# Neural-network predictions (not calculations)

* Zn3(AsO4)2 (P2_1/c), Ru_{Zn}: ML-r²SCAN with HSE06 band edges (remark: further charges may be stable) transition level above valence band (+1/0) 2.88 eV
* SrYAgS3 (Pnma), Si_{Sr}: ML-r²SCAN with HSE06 band edges (remark: further charges may be stable) transition level above valence band (+1/0) 0.82 eV
* Ni2Ti3O8 (P6_3mc), O_{i}: ML-r²SCAN with HSE06 band edges (remark: further charges may be stable) transition level above valence band (+1/0) 1.31 eV
* InGeTaS5 (P-1), Ta_{In}: ML-r²SCAN with HSE06 band edges (remark: further charges may be stable) transition level above valence band (+1/0) 0.81 eV
* Fr3V3O8 (P-3m1), interstitial O: ML-r²SCAN with HSE06 band edges (remark: further charges may be stable) transition level above valence band (+1/0) 0.68 eV
* Ba2Bi2O7 (Imma), H_{i}: ML-HSE06 (remark: further charges may be stable) transition level above valence band (+1/0) 1.42 eV
* Ca3TeS2 (P-3m1), Te_{i}: ML-r²SCAN with HSE06 band edges (remark: further charges may be stable) transition level above valence band (+1/0) 0.27 eV
* C12H12Br2CdN2O2 (P-1), At_{O}: ML-DD-RSH-CAM (remark: further charges may be stable) transition level above valence band (+1/0) 2.46 eV